Surrogate-model predictions

estimated HSE06 gives the K–Sr complex (K_Hf–Sr_Hf) in monoclinic hafnium oxide [P2₁/c, monoclinic] a binding energy of the complex (K_Hf[-] + Sr_Hf[2-] -> (K_Hf–Sr_Hf)[3-], isolated defects minus complex) of 0.69 eV.
surrogate HSE06 gives Se on O's site next to Zn on Al's site in α-Al2O3 [R-3c] (remark: shallow levels aren't counted) a charge-state transition level (3+/4+) referenced to the VBM of 0.1 eV.